Machine-learning estimates, not calculations

| compound | symmetry | case | functional | remark | result |
|---|---|---|---|---|---|
| monoclinic ZrO2 | - | Zr-site C with an adjacent Zr vacancy in charge state -4 | ML-predicted HSE06 | - | migration enthalpy 2.45 eV |
| 2H-MoS2 | - | Cu_Mo-O_S pair | surrogate HSE06 | - | binding energy for all-neutral constituents 0.26 eV |
| cubic BN | - | nearest-neighbour configuration of one W atom in place of a host B atom and an empty N lattice site | ML-HSE06 | shallow levels aren't counted | transition level above valence band (+1/0) 3.17 eV |
| wurtzite ZnO | - | As_O-Ca_Zn complex | ML-HSE06 | - | binding energy (positive if they attract) (As_O(-1) + Ca_Zn(0) → As_O–Ca_Zn(-1)) -0.31 eV |
| diamond | - | N atom occupying a C site paired with a F interstitial | ML-HSE06 | - | energy lowering upon pairing, N_C(+1) + F_i(-1) → N_C–F_i(0) 2.24 eV |
| baddeleyite-type HfO2 | - | Mg replacing a Hf atom beside Be in place of one Hf atom | estimated HSE06 | - | binding energy (attraction positive) for Be_Hf(0) + Mg_Hf(-2) → Be_Hf–Mg_Hf(-2) 1.07 eV |
| GaSb | F-43m | Mo migration by the interstitial mechanism, zinc-blende, charge 0 | ML-estimated r2SCAN | - | rate-limiting migration barrier 0.89 eV |
| zinc-blende ZnSe | - | complex of an interstitial K atom and a vacancy on the Se sublattice at nearest-neighbour separation | ML-predicted HSE06 | shallow levels aren't counted | location of ε(+1/-1) above the valence band edge 1.97 eV |
| zinc-blende InP | F-43m | complex of a P atom occupying an In site and Sb in place of one In atom | surrogate HSE06 | shallow levels aren't counted | transition level above valence band (+3/+2) 0.27 eV |
| α-GaN | - | Ta_Ga-C_i complex | ML-HSE06 | - | binding energy of the neutral pair 2.07 eV |
| 4H-SiC | P63mc | Ge_C-C_i complex | ML-predicted HSE06 | - | pair binding energy at total charge -1 0.26 eV |
| α-Al2O3 | - | nearest-neighbour configuration of the Ta_Al substitutional defect and a single Si atom replacing Al | ML-predicted HSE06 | - | E_B (neutral) 1.89 eV |
| wurtzite AlN | - | complex of Fe at an Al site and a Fe atom occupying an Al site | surrogate HSE06 | - | binding energy with the Fermi level at mid-gap 0.2 eV |
| Hf0.5Zr0.5O2 in hafnia's polar orthorhombic form, with Hf and Zr in alternate (001) planes | - | Sc_Hf-V_Zr pair | ML-predicted HSE06 | - | binding energy (positive if they attract) (Sc_Hf(-1) + v_Zr(-2) → Sc_Hf–v_Zr(-3)) -0.01 eV |
| bixbyite In2O3 | Ia-3 | single Cl atom replacing O paired with the H_i defect at nearest-neighbour distance | ML-estimated HSE06 | - | energy gain upon Cl_O(+1) + H_i(+1) → Cl_O–H_i(+2) -0.31 eV |
| zinc-blende GaP | - | K substituting for Ga next to a Li atom at an interstitial site | ML-predicted HSE06 | - | binding energy at E_F = the valence band's top 0.47 eV |